Approximate values from a learned model for materials that may not exist.

amorphous Si89C11 oxide
functional: ML-r²SCAN+rVV10
remark: a learned potential made the glass
density: 2.22 g/cm³

Fm-3m ZrN(100) on P6222 CrSi2(10-10)
functional: ML-r²SCAN+rVV10 with HSE06 band edges
remark: this method failed a lab check
electron barrier: 1.13 eV

Ba3As14 (P21/c), Ge on As's site
functional: ML-HSE06
remark: further charges may be stable
transition level above valence band (0/-1): 0.35 eV

monoclinic Ca2FeCrO6 (P2_1/c)
functional: ML-r²SCAN+U
shear modulus: 98 GPa

orthorhombic CaFe2O4 (031) surface (Pmmn)
functional: an ML model of the study of adsorption in HSE06+D4 (starting from r²SCAN's structures)
adsorption energy of H by HSE06+D4: -1.17 eV

tetragonal Sc4TaRh5 (101) surface (P4/mmm)
functional: ML-r2SCAN
surface energy: 1.86 J/m2

tetragonal CsLiZnSe2 (I-4m2)
functional: ML-r2SCAN
hole mass: 1.17 m_e

tetragonal RbI2 (107) surface (I4/mmm)
functional: ML-r²SCAN+rVV10
surface energy: 0.19 J/m2

Cmc21 Rb2Se3(110) on P63mc ZnO(11-20)
functional: ML-r²SCAN+rVV10
remark: this method failed a lab check
work of separation: 0.51 J/m²

orthorhombic La7Sc8Zn7BO31 (001) surface (Cmcm), from the bulk band edges
functional: ML-HSE06
ionization potential: 5.69 eV

Zn2GeSiP4 (I-4), neutral P vacancy, P-rich
functional: ML-r2SCAN
formation energy: 2.84 eV

In0.1875Ga0.8125Sb/Al0.0625Ga0.9375Sb on InP(001)
functional: ML-HSE06+SOC
remark: this method failed a lab check
hole barrier from the first layer into the second: 0.10 eV

Ca2HfS4 (Pbam), (001) surface
functional: ML-r²SCAN+rVV10
surface energy: 0.78 J/m2

orthorhombic Ba2RhCu (Amm2)
functional: ML-r2SCAN
plasma frequency: 1.72 eV

CaSc2O4 (I-4), (100) surface
functional: ML-r2SCAN
ionization potential: 5.37 eV

a-B0.75O0.25 (2.788 g/cc)
functional: ML-r²SCAN+rVV10
remark: a learned potential made the glass
Young's modulus: 416 GPa